Approximate values from a learned model for materials that may not exist

| Compound | Space group | System | Method | Remark | Result |
|---|---|---|---|---|---|
| amorphous Ge14Si35Te51 | - | - | ML-r2SCAN+rVV10 | a learned potential made the glass | formation energy 0.06 eV per atom |
| V6Sc4C9 | Cm | (010)-oriented surface | ML-r2SCAN | - | surface energy σ 1.68 J/m2 |
| non-crystalline Zr0.53Ti0.22Si0.18Hf0.07O2 | - | - | ML-r2SCAN+rVV10 | a learned potential made the glass | formation energy -3.46 eV per atom |
| Co8Pt | I4/mmm | - | ML-PBEsol | - | room-temperature resistivity 3.53 μΩ-cm |
| Mg3Y2P4 | P2/m | point defect P_i | ML-r2SCAN with HSE06 band edges | further charges may be stable | transition level ε(0/+1) measured from the VBM 0.63 eV |
| Sb4Te3AsP | P-6m2 | - | ML-r2SCAN+rVV10 | - | shear modulus μ 22.4 GPa |
| Y2CaPo4 | P2/c | - | ML-r2SCAN | without LO-TO splitting | highest Γ-point phonon frequency 190 cm⁻¹ |
| MnPd2Si | Cmcm | - | ML-r2SCAN | - | estimated energy gap 0.00 eV |